# Output of a DFT surrogate for known or invented materials (not simulated directly)

LiFeAsO4 (I-4) by ML-r2SCAN+U -> highest longitudinal phonon frequency at gamma 866 cm-1
Mg2CuO3 (Immm) by ML-r2SCAN+U -> highest longitudinal phonon frequency at gamma 670 cm-1
tetragonal MgInAlTe<sub>4</sub> (No. 82) by ML-DFT-r2SCAN -> highest longitudinal phonon frequency at gamma 326 cm-1
triclinic Cs<sub>6</sub>Li<sub>2</sub>Ag<sub>4</sub>Te<sub>3</sub>O<sub>12</sub> (No. 2) by ML-DFT-r2SCAN -> highest longitudinal phonon frequency at gamma 770 cm-1
CdBr2 (R-3m) by ML-r2SCAN+rVV10 -> highest longitudinal phonon frequency at gamma 185 cm-1
orthorhombic Na<sub>2</sub>HfTeO<sub>6</sub> (No. 34) by ML-DFT-r2SCAN -> highest longitudinal phonon frequency at gamma 863 cm-1
tetragonal Tl<sub>3</sub>BeCl<sub>5</sub> (No. 140) by ML-r2SCAN+rVV10 -> highest longitudinal phonon frequency at gamma 595 cm-1
monoclinic Ba<sub>2</sub>Ca<sub>2</sub>Sn<sub>3</sub>O<sub>10</sub> (No. 12) by ML-DFT-r2SCAN -> highest longitudinal phonon frequency at gamma 739 cm-1
rhombohedral SnZrCl<sub>6</sub> (No. 148) by ML-r2SCAN+U -> highest longitudinal phonon frequency at gamma 345 cm-1
Ga2GeO4 (Ama2) by ML-DFT-r2SCAN -> highest longitudinal phonon frequency at gamma 866 cm-1
tetragonal Sr<sub>2</sub>Cu<sub>2</sub>NiO<sub>2</sub>Se<sub>2</sub> (No. 139) by ML-DFT-r2SCAN -> highest longitudinal phonon frequency at gamma 518 cm-1
orthorhombic NiPbGeO<sub>4</sub> (No. 74) by ML-r2SCAN+U -> highest longitudinal phonon frequency at gamma 735 cm-1
orthorhombic Ca<sub>3</sub>Y<sub>2</sub>Sb<sub>4</sub> (No. 33) by ML-DFT-r2SCAN -> highest longitudinal phonon frequency at gamma 217 cm-1
trigonal SiTiTeO<sub>6</sub> (No. 163) by ML-r2SCAN+U -> highest longitudinal phonon frequency at gamma 846 cm-1
Co7AlO12 (R-3) by ML-DFT-r2SCAN -> highest longitudinal phonon frequency at gamma 740 cm-1
MgY2SnO6 (R3) by ML-DFT-r2SCAN -> highest longitudinal phonon frequency at gamma 668 cm-1
tetragonal YAsS<sub>4</sub> (No. 141) by ML-DFT-r2SCAN -> highest longitudinal phonon frequency at gamma 459 cm-1
rubidium sodium rhodium fluoride Rb2NaRhF6 (Fm-3m, no. 225) by ML-DFT-r2SCAN -> highest longitudinal phonon frequency at gamma 567 cm-1
orthorhombic Nd<sub>3</sub>Ga<sub>5</sub>O<sub>12</sub> (No. 36) by ML-DFT-r2SCAN -> highest longitudinal phonon frequency at gamma 764 cm-1
monoclinic AgVS<sub>3</sub> (No. 15) by ML-DFT-r2SCAN -> highest longitudinal phonon frequency at gamma 491 cm-1
rhombohedral Tb<sub>9</sub>Dy<sub>3</sub>Sc<sub>4</sub>S<sub>18</sub>O<sub>6</sub> (No. 148) by ML-DFT-r2SCAN -> highest longitudinal phonon frequency at gamma 552 cm-1
Ba2HfO4 (Fd-3m) by ML-r2SCAN+U -> highest longitudinal phonon frequency at gamma 721 cm-1
cubic KSrH<sub>3</sub> (No. 221) by ML-DFT-r2SCAN -> highest longitudinal phonon frequency at gamma 1118 cm-1
monoclinic Cs<sub>3</sub>Al<sub>2</sub>As<sub>3</sub> (No. 11) by ML-r2SCAN+rVV10 -> highest longitudinal phonon frequency at gamma 382 cm-1
monoclinic Na<sub>2</sub>GeS<sub>3</sub> (No. 12) by ML-r2SCAN+rVV10 -> highest longitudinal phonon frequency at gamma 453 cm-1
monoclinic Rb<sub>2</sub>(H<sub>3</sub>AsO<sub>4</sub>)(SeO<sub>4</sub>) (No. 7) by ML-DFT-r2SCAN -> highest longitudinal phonon frequency at gamma 2878 cm-1
monoclinic Sr<sub>6</sub>ZrGeAs<sub>6</sub> (No. 9) by ML-r2SCAN+rVV10 -> highest longitudinal phonon frequency at gamma 260 cm-1
orthorhombic Cu<sub>2</sub>MgSnTe<sub>4</sub> (No. 31) by ML-r2SCAN+rVV10 -> highest longitudinal phonon frequency at gamma 265 cm-1
monoclinic MgAl<sub>6</sub>O<sub>10</sub> (No. 8) by ML-DFT-r2SCAN -> highest longitudinal phonon frequency at gamma 928 cm-1
CdZnSb2 (P212121) by ML-DFT-r2SCAN -> highest longitudinal phonon frequency at gamma 193 cm-1
orthorhombic KYTiO<sub>4</sub> (No. 62) by ML-DFT-r2SCAN -> highest longitudinal phonon frequency at gamma 900 cm-1
F5 H1 Ni1 Pd1 (Imma, no. 74) by ML-r2SCAN+U -> highest longitudinal phonon frequency at gamma 2495 cm-1